These calculated values have been blurred a little, so none is exact

Calculations on N replacing O adjacent to an O vacancy in wurtzite ZnO with approximate HSE06 hybrid DFT yield a binding energy (positive if they attract) (N_O(0) + v_O(+2) → N_O–v_O(+2)) of -0.11 eV.
With approximate HSE06 hybrid DFT, we obtain for a substitutional O dopant adjacent to a substitutional Sn dopant in cubic C in Fd3̄m, cubic a transition level above valence band (+1/0) of 1.75 eV.
Calculations on W replacing Hf adjacent to a Hf vacancy in monoclinic HfO₂ in P2₁/c, monoclinic with approximate HSE06 hybrid DFT (remark: W_Hf–v_Hf(+2) can rearrange into a lower defect; the host may rearrange around W_Hf–v_Hf(+2); a lower state of W_Hf–v_Hf(+2) may be missing; the host may rearrange around W_Hf–v_Hf(+1); W_Hf–v_Hf can rearrange into a lower defect) yield a transition level above valence band (+2/+1) of 0.94 eV.
With approximate HSE06 hybrid DFT, we obtain for Si replacing Al adjacent to Zr replacing Al in wurtzite AlN in P6₃mc, hexagonal (remark: the host may rearrange around Si_Al–Zr_Al(-1)) a transition level above valence band (0/-1) of 5.4 eV.
Calculations on Cl replacing Se adjacent to a Se vacancy in zinc-blende ZnSe with approximate HSE06 hybrid DFT (remark: the host may rearrange around Cl_Se–v_Se(-1)) yield a binding energy (positive if they attract) (Cl_Se(+1) + v_Se(0) + 2 e⁻ → Cl_Se–v_Se(-1)) of 1.13 eV.
With approximate HSE06 hybrid DFT, we obtain for Hf replacing Zr adjacent to a F interstitial in monoclinic ZrO₂ in P2₁/c, monoclinic (remark: Hf_Zr–F_i can rearrange into a lower defect; F_i can rearrange into a lower defect) a binding energy (positive if they attract) (Fermi level at mid-gap) of 0.01 eV.
Calculations on Al on Mg's site next to Li on Mg's site in MgO in Fm-3m with approximate HSE06 hybrid DFT yield a binding energy (positive if they attract) (Fermi level at the conduction band's bottom) of 0.14 eV.
With approximate HSE06 hybrid DFT, we obtain for F on O's site next to a vacancy of O in cubic Y2O3 in Ia-3 a binding energy (positive if they attract) (F_O(-1) + v_O(-1) → F_O–v_O(-2)) of 0.34 eV.
With approximate HSE06 hybrid DFT, we obtain for Be replacing Ga adjacent to Li replacing Ga in hexagonal GaN (remark: the host may rearrange around Be_Ga–Li_Ga(0)) a binding energy (positive if they attract) (between neutral defects) of 1.11 eV.
Calculations on C replacing N adjacent to a N vacancy in sinoite (Si₂N₂O) with approximate HSE06 hybrid DFT (remark: C_N–v_N can rearrange into a lower defect; v_N(0) can rearrange into a lower defect; v_N can rearrange into a lower defect) yield a binding energy (positive if they attract) (C_N(-1) + v_N(0) → C_N–v_N(-1)) of 0.44 eV.
With approximate HSE06 hybrid DFT, we obtain for F on O's site next to a vacancy of Al in θ-Al2O3 in C2/m a transition level above valence band (+1/0) of 0.33 eV.
With approximate HSE06 hybrid DFT, we obtain for Na replacing Ca adjacent to Na replacing Ca in cubic CaF₂ a binding energy (positive if they attract) (Fermi level at the host's own trapped hole's level) of 0.41 eV.